CdLaAsS [R-3m, rhombohedral], at 300 K | ML-r2SCAN+rVV10 | lattice thermal conductivity without isotope scattering: 3.3 W/mK
1L-BiOBr supported on Tl(0001) | ML-r2SCAN+rVV10 | unrelaxed work of separation W_sep: 0.34 J/m²
MoRaON2 [Pmc2_1, orthorhombic] | ML-HSE06 | estimated energy band gap: 2.00 eV
Mg5Zn9Cu6Se20 [P-1] | ML-r2SCAN | high-frequency dielectric constant ε∞ (r2SCAN): 8.3
F in Pd at 650 K | ML-r2SCAN | ΔG_seg (bulk → GB): -0.69 eV
In0.5Ga0.5As/GaAs on InP(001) | ML-HSE06 + spin-orbit coupling (remark: this method failed a lab check) | conduction-band edge of GaAs above that of In0.5Ga0.5As: 0.21 eV
Zr2CdS3 [Fdd2] | ML-r2SCAN+rVV10 (remark: without LO-TO splitting) | highest phonon wavenumber at q = 0 (without LO–TO splitting): 356 1/cm
non-crystalline 63SiO2-37TiO2 (mol%) | ML-r2SCAN (remark: a learned potential made the glass) | formation energy: -2.94 eV/atom
Ga2RaAs2O7 [R32, rhombohedral] | ML-r2SCAN | compression modulus: 63 GPa
MoN(10-10)/InAlO3(10-12) (P6_3/mmc) contact | ML-r2SCAN+rVV10 with HSE06 band edges (remark: this method failed a lab check) | n-type SBH: 0.41 eV
InxGa1−xAs (x = 0.6875)/In0.25Al0.75As0.4375Sb0.5625 heterostructure, pseudomorphic on In0.125Al0.875Sb(001) | ML-HSE06 + spin-orbit coupling (remark: this method failed a lab check) | valence-band edge of In0.6875Ga0.3125As above that of In0.25Al0.75As0.4375Sb0.5625: 0.05 eV
W3Ir6CrNb2 [I4/mmm, tetragonal] | ML-r2SCAN | enthalpy of formation: -0.39 eV/atom
CaSnO3/CaxPb1−xSnO3 (x = 0.5) heterostructure, pseudomorphic on YInO3(001) | an ML model of a dielectric-dependent hybrid + spin-orbit coupling (remark: this method failed a lab check) | valence-band edge of CaSnO3 above that of Ca0.5Pb0.5SnO3: -1.42 eV
Al2Zn9Sc [I4_1/amd, tetragonal] | ML-r2SCAN | enthalpy of formation: -0.13 eV/atom
CaSc2TiO6 [R3], Ta on Ti's site | ML-HSE06 (remark: further charges may be stable) | (+/0) defect level above the top of the valence band: 4.32 eV
CuBTiSe3 [Cmcm] | ML-HSE06 | estimated energy band gap: 0.00 eV
Ba in W at 500 K | ML-r2SCAN | ΔG_seg (bulk → GB): -3.08 eV
interface between Ni(001) and LaOBr(001) | ML-r2SCAN+rVV10 with HSE06 band edges | n-type SBH: 1.42 eV
crystalline Al3V on amorphous ZrO2 | ML-r2SCAN (remark: a learned potential made the glass) | unrelaxed work of separation: 2.18 J/m²
BeLuKSe3 [Cmcm, orthorhombic] | ML-HSE06 | estimated energy band gap: 3.02 eV
Fm-3m CaO(100) on Cmc21 Bi2SiO5(100) | ML-r2SCAN+rVV10 with HSE06 band edges | valence-band edge of CaO above that of Bi2SiO5: 0.18 eV
orthorhombic CrYO3(001) surface | an ML model of the study of adsorption in HSE06+D4 (starting from r2SCAN's structures) | E_ads of H2O (HSE06+D4): -1.29 eV
GaIr5 [Cmmm, orthorhombic], neutral V(Ir), Ir-rich | ML-LDA | formation enthalpy: 1.05 eV
ordered Na0.5Li3.5MoO5 [P3m1, trigonal], V(Mo) | ML-HSE06 (remark: further charges may be stable) | acceptor ionization energy (0/-): 2.63 eV
GaYCu2Se4 [I-4, tetragonal] | ML-r2SCAN | estimated energy band gap: 1.08 eV
RbTaP2O8 [C2/m, monoclinic] | ML-HSE06 | estimated energy band gap: 4.98 eV
C28H28Ti2P2 [P-1, triclinic] | ML-r2SCAN+rVV10 | hole effective mass: 15.6 m₀
amorphous zirconium-silicon-oxygen-hydrogen (52 at.% Zr, 12 at.% Si, 10 at.% O and 26 at.% H, 1.950 g/cc) | ML-r2SCAN+rVV10 (remark: a learned potential made the glass) | formation energy: -0.97 eV/atom
GaEuSiH(11-20) surface [P3m1, trigonal] | ML-r2SCAN | γ_surf: 0.87 J/m²
La2InFeO6 [C2/m] | ML-r2SCANh | clamped-ion dielectric permittivity ε(∞): 4.74
Pb3Ru4O13 [Pmma] | ML-r2SCAN | rigidity modulus: 82 GPa
interface between Ba(110) and NiGe(210) | ML-r2SCAN+rVV10 (remark: this method failed a lab check) | interfacial work of separation: 2.02 J/m²